Estimates, from a fitted model

# ML-estimated formation enthalpy [eV/atom]; ML-estimated bulk modulus [GPa]
Cs2KErBr6 (space group Fm-3m) | -2.18 15
monoclinic CuI2 (space group C2/m) | -0.22 17
Cl22PtRb6Re3 | -1.40 14
Y0.99Sc0.01I3 | -1.61 13
BiS0.36Se0.64I | -0.38 24
CaGa2H8 | -0.13 16
NiSi3 | -0.21 130
Mg6P7RbZn4 | -0.69 54
La0.7Ce0.3Br2.25I0.75 | -2.19 27
NaMg | 0.02 15
CdI4In2Te2 | -0.58 16
CoH2O5Se | -1.05 47
AlInO3 | -2.68 210
Si(SeO3)2 | -1.57 39
Sn2Pt0.75Au0.25 | -0.40 110
Ga3HS5 | -0.79 32